A fitted model's guesses for materials that may not exist:

compound, symmetry, system, theory, migration barrier [eV]
Pt₃HfO₈, P2/m, "Hf hopping between interstitial positions, ion charge: 2, path: the easiest", ML-HSE06 on a learned potential's paths, 1.99
Bi4S3, R-3m, "Bi migration by the interstitial mechanism, path: the easiest", ML-r2SCAN+rVV10 on a learned potential's paths, 0.60
Ba₂TiTaS₆, R3̄m, "migration of the Ti vacancy, ion charge: 2, path: the easiest", ML-r2SCAN on a learned potential's paths, 1.82
Pt₂GaO, P6₃/mmc, "migration of the Pt vacancy, path: the easiest", ML-r2SCAN on a learned potential's paths, 1.43